A machine-learned model estimated all of the following values to approximate the stated functional; they are not calculations or measurements. Some random noise has been added.

For the relaxed interfacial work of separation of the Ru(0001)/HfO2(001) (baddeleyite structure) boundary decorated with 6.3 B atoms per square nanometre (remark: this method failed a lab check: a work of adhesion's change between two substrates), ML-r2SCAN+rVV10 yields about 2.28 J/m².
ML-r2SCAN+rVV10 puts the interfacial work of separation for the interface between Cu(001) and B-ended aluminium diboride-type TaB2(0001) containing F at a coverage of 1/3 ML (remark: this method has passed no lab check, and failed one on pairs that react) at 1.6 J/m².
For Tl(0001) on α-cristobalite-type SiO2(001) with 1/4 ML of F between them (remark: not checked against measurements), we find the ML-r2SCAN relaxed separation energy per unit area to be 1.2 J/m2.
With exchange and correlation described by ML-r2SCAN, the interfacial dopant segregation energy for substitutional Sn on the Ge site at the plane of contact between CaGe and Ge(001) (remark: an idealized interface) is -0.2 eV.
Within the ML-HSE06 approximation, the pair stabilization energy (energy saved by combining two neutral defects into a neutral complex) for the first-neighbour pair formed by interstitial Zn and the Bi_As substitutional defect in AlAs (F-43m) takes the value about 0.6 eV.
Based on ML-HSE06, the pair binding energy (neutral charge states, negative if unbound) for In at a site normally held by Si in the first coordination shell of substitutional C on the Ge site in SiGe (F-43m) is estimated at 1.1 eV.
